Estimates, from a fitted model

# ML-estimated band gap [eV]; ML-estimated bulk modulus K [GPa]
SnSeO 1.49 55
Tl0.05Cu0.95InSe2 1.02 55
La0.99Ce0.01I3 3.26 24.4
Zn0.94Ca0.06O 3.27 134
Gd4Y2SnS5O10 2.86 102
CsDy0.2Er0.8ZnS3 3.19 33.7
ZnS0.05Se0.95 2.66 65
Na0.9K0.1I 5.59 15.8